At the ML-r²SCAN level, Y2HfRh3 (P-3m1) shows a R(450 nm) of 34.4 %. At the ML-r²SCAN level, La6Sc2FeSn3 (P4/mmm) shows a R(450 nm) of 48.5 %. According to ML-r²SCAN, ScPt9In2 (P4/mmm) has a R(450 nm) of 63.4 %. At the ML-r²SCAN level, LaCu2Al2 (I4/mmm) shows a R(450 nm) of 51.0 %.